These calculated values have been blurred a little, so none is exact

* wurtzite AlN, one B atom in place of a host Al atom paired with B occupying one Al site at nearest-neighbour distance: approximate HSE06 binding energy (positive if they attract) (B_Al(0) + B_Al(+1) → B_Al–B_Al(+1)) 0.12 eV
* zinc-blende InP (space group F-43m), Se-on-P substitution paired with Mg occupying one In site at nearest-neighbour distance: approximate HSE06 pair binding energy for a Fermi level at the conduction band's bottom 0.32 eV
* o-HfO2 (space group Pca21), Al_Hf-V_O complex: approximate HSE06 binding energy (positive if they attract) (Al_Hf(-1) + v_O(+2) → Al_Hf–v_O(+1)) 0.95 eV
* β-Si3N4, nearest-neighbour pair of Ge on the Si sublattice and Mg occupying one Si site: approximate HSE06 (remark: Ge_Si–Mg_Si(-2) is lower with its parts further apart) binding energy of the complex formed via Ge_Si(0) + Mg_Si(-2) → Ge_Si–Mg_Si(-2) 0.01 eV
* quartz-type GeO2, one F atom in place of a host O atom with Si at a site normally held by Ge as its nearest neighbour: approximate HSE06 binding energy for E_F pinned at the host's own trapped hole's level -0.15 eV
* InGaZnO4 (space group P2/m), Al substituting for Zn and substitutional Mg on the Zn site on neighbouring sites, an ordered alloy: approximate HSE06 binding energy with pair and constituents neutral 0.39 eV
* SiGe, ordered as zinc blende (the real alloy is random), P substituting for Si adjacent to the P-on-Ge substitution: approximate HSE06 (remark: P_Ge–P_Si can rearrange into a lower defect; P_Si(+1) can rearrange into a lower defect) neutral complex dissociation energy 0.29 eV
* Hf0.5Zr0.5O2 in hafnia's polar orthorhombic form, with Hf and Zr in alternate (001) planes, Ta on Hf's site next to Y on Zr's site: approximate HSE06 binding energy of the neutral pair 3.68 eV
* bixbyite In2O3, W on In's site next to interstitial H: approximate HSE06 binding energy (positive if they attract) (Fermi level at mid-gap) -0.83 eV
* monoclinic ZrO2, first-neighbour pair formed by a single La atom replacing Zr and C at a site normally held by O: approximate HSE06 binding energy (positive if they attract) (between neutral defects) 2.72 eV
* α-quartz SiO2, 1NN complex of the N-on-O substitution with substitutional C on the O site: approximate HSE06 neutral-state association energy 2.91 eV
* wurtzite GaN, Al on Ga's site next to B on Ga's site: approximate HSE06 neutral binding energy 0.01 eV
* In0.5Ga0.5As, with In and Ga in alternate (001) planes (the real alloy is mostly random), beryllium at a gallium site next to sulfur on the arsenic site: approximate HSE06 binding energy (Fermi level at the conduction band's bottom) 0.73 eV
* α-Al2O3, Ti_Al-Zn_Al complex: approximate HSE06 binding energy of the 0 complex 1.06 eV
* hafnon, HfSiO4, 1NN complex of a vacant Hf site with the V_O defect: approximate HSE06 (remark: v_Hf(-4) may not be converged) fixed-charge binding energy for v_Hf(-4) + v_O(+1) → v_Hf–v_O(-3) 2.59 eV
* germanium, Bi substituting for Ge as a nearest neighbour of P substituting for Ge: approximate HSE06 binding energy (positive if they attract) (Fermi level at mid-gap) -0.13 eV
* MgO (space group Fm-3m), vacancy of Mg next to a vacancy of O: approximate HSE06 binding energy of the complex formed via v_Mg(-2) + v_O(0) → v_Mg–v_O(-2) -0.5 eV
* 4H-SiC (space group P63mc), complex of F at a site normally held by C and the Ge_Si substitutional defect at nearest-neighbour separation: approximate HSE06 binding energy (positive if they attract) (F_C(-1) + Ge_Si(0) → F_C–Ge_Si(-1)) 0.09 eV
* β-Ga2O3 (space group C2/m), F_O-Si_Ga complex: approximate HSE06 pair binding energy for a Fermi level at the conduction band's bottom -1.14 eV
* diamond cubic Si (space group Fd-3m), interstitial Li atom immediately neighbouring the Al_Si substitutional defect: approximate HSE06 binding energy (Fermi level at the conduction band's bottom) 0.58 eV
* cubic BN, nearest-neighbor pair of an extra, interstitial H atom and O at a N site: approximate HSE06 equilibrium binding energy at the valence band's top -0.5 eV
* bixbyite Sc2O3, Al on Sc's site next to a vacancy of Sc: approximate HSE06 (remark: the host may rearrange around Al_Sc–v_Sc(+2); the host may rearrange around v_Sc(+2); a lower state of v_Sc(+2) may be missing) binding energy of the pair in charge state +2 0.98 eV
* orthorhombic Si2N2O, interstitial hydrogen beside aluminum on the silicon site: approximate HSE06 binding energy, neutral complex from neutral partners 5.17 eV
* zinc-blende CdTe, one H atom in an interstitial position as a nearest neighbour of a vacant Te site: approximate HSE06 binding energy with pair and constituents neutral 1.3 eV